Rough figures, taken from calculations and perturbed at random

| Crystal | System | Functional | Pair binding energy for a Fermi level at the conduction band's bottom [eV] |
|---|---|---|---|
| bulk hexagonal BN | nearest-neighbor pair of an O_N substitution and boron in place of one nitrogen atom | approximate HSE06 | 1.34 |